compound	symmetry	case	theory	remark	transition level ε(0/+) measured from the VBM [eV]
CaAs4Se4S2	P21/c	interstitial Se	ML-DD-RSH-CAM	further charges may be stable	0.5